Predictions of a model fitted to DFT for possibly hypothetical materials.

ML-DFT (r2SCAN) gives Cu2SbSe3 in Imm2 a modulus of rigidity (G) of 17.6 GPa.

ML-DFT (r2SCAN) predicts that ZrRuZn<sub>11</sub> in #12 has an electron-phonon resistivity at 300 K of 36.0 uOhm cm.